These notes report only estimates from a machine-learned model of what the named methods would give, not calculations or measurements. Some random noise has been added.

As for a defect pair of a substitutional Ta impurity and vanadium at an interstitial site in diamond cubic silicon, the binding energy (positive if they attract) (between neutral defects) with estimated HSE06 comes out at about 1.7 eV.
For a system consisting of interstitial Cr held at a vacant site bordered by one Bi in substitutional positions in diamond-cubic germanium (Fd-3m), the estimated HSE06 attachment energy (one extra neutral interstitial joining a neutral cluster, positive if bound) is 2.4 eV.
The E_bind (neutral defects, positive if bound) that estimated HSE06 assigns to an oxygen vacancy defect next to antimony on the zinc site (Vac_O–Sb_Zn) in wurtzite ZnO (P63mc) is about 1.2 eV.
Modelling Cd on Ge's site next to interstitial Ta in zinc-blende SiGe (F-43m, an ordered alloy) with estimated HSE06, one finds that the binding energy of the complex (positive = bound) for neutral pair from neutral constituents is 1.71 eV.
For the binding energy (positive if they attract) (between neutral defects) for a vacancy of Ca next to interstitial Cl in CaF2 (Fm-3m), the estimated HSE06 value is 4.1 eV.
Using estimated HSE06, we find that the association energy (neutral defects, positive = bound) for interstitial Cr next to interstitial Na in 2H-WS2 (P63/mmc) is 1.05 eV.
For the work of separation after relaxation for the Ir (001)/antifluorite-structured Na2O (111) interface after the addition of N at 0.20 monolayer coverage (remark: not checked against measurements), the estimated r2SCAN value is 0.61 J m⁻².
For the vacancy-Zn pair (V_O–Zn_N) in sinoite (Si₂N₂O), we find the estimated HSE06 binding energy (positive if they attract) (between neutral defects) to be about 2.8 eV.
The short answer is that the estimated r2SCAN+rVV10 relaxed separation work for the Mo (110)/ZrO2 (101) (tetragonal zirconia type) junction incorporating H at 13.2 atoms per nm² (remark: this method failed a lab check: a work of adhesion's change between two substrates) is 0.45 J m⁻².
If you need the complex binding energy (neutral pair from neutral constituents, isolated defects minus complex) for the Re–P complex (Re_Si–P_Ge) in zinc-blende Si₀.₅Ge₀.₅ (atomically ordered alloy), estimated HSE06 gives 2.01 eV.
The complex binding energy (positive means attraction) for neutral defects obtained with estimated HSE06 for the Na–Br complex (Na_Hf–Br_O) in ferroelectric orthorhombic hafnium oxide is 6.33 eV.
The estimated HSE06 number for the pair binding energy (neutral defects, energy cost of separating the pair) of the complex formed by substitutional Cd and substitutional vanadium in silicon-I is 0.8 eV.
